Estimated by a model fitted to DFT

Pm-3m SrTiO3(100) on Pnma CaTiO3(001) / surrogate r2SCAN+rVV10 / work of separation: 1.18 J/m²
hexagonal Mg(0001) with an anti-ThCr2Si2-type La₂BiO₂(101) overlayer / surrogate r2SCAN+rVV10 / work of separation: 1.19 J/m²
hexagonal Ta₂AlC(0001) with a cubic LaNi₂(111) overlayer / surrogate r2SCAN+rVV10 / work of separation: 3.22 J/m²
rhombohedral RbDyO₂(101̄4) with a TiSi₂(021) (Cmcm) overlayer / surrogate r2SCAN+rVV10 (remark: this method failed a lab check: work of separation) / work of separation: 1.11 J/m²